According to ML-r²SCAN, CaSbO2At (111) (space group Cmcm) has a surface energy of 0.41 J/m2.

According to ML-r²SCAN, ScCo4Ge6 (112) (space group I-42m) has a surface energy of 1.34 J/m2.

At the ML-r2SCAN+rVV10 level, InNb6S8 (10-11) (space group P-6) shows a surface energy of 1.19 J/m2.

At the ML-r²SCAN level, Ir2Sc (10-11) (space group P63/mmc) shows a surface energy of 2.27 J/m2.

At the ML-r²SCAN level, Zr2CuGa3 (10-11) (space group P-6m2) shows a surface energy of 1.68 J/m2.

According to ML-r²SCAN, the (10-17) surface of Ca2La7 (space group R-3m) has a surface energy of 0.68 J/m2.

At the ML-r2SCAN+rVV10 level, CoIrPt6 (113) (space group P4/mmm) shows a surface energy of 2.34 J/m2.

At the ML-GGA-PBEsol level, Ca2Au3Zn8Al6 (11-20) (space group R-3m) shows a surface energy of 1.05 J/m2.